Estimates, from a fitted model

For each compound: ML-estimated formation energy [eV/atom]; ML-estimated volume per atom [Å³]; ML-estimated Debye temperature [K]; ML-estimated melting point [kelvins]
Ag2GeF6 is -2.02 13.98 203 700
K3PrGa2Br6Cl6 is -1.81 31.6 151 660
F3 O1 Rb1 Ti1 is -3.37 15.30 320 950
Ag8Pd is -0.05 16.72 239 1300
Co1 V2 is -0.15 12.65 443 1600
Al3 Ti5 (P6₃/mcm, #193) is -0.36 16.84 479 1800
Ba3 O6 Yb2 is -3.36 17.44 310 2200
CoRu6 is 0.03 13.29 523 2200